ML estimates for real and hypothetical materials (not simulated directly):

ML-r2SCAN+U predicts that monoclinic Co(BF4)2 (C2/c, no. 15) has a B_0 of 14.4 GPa.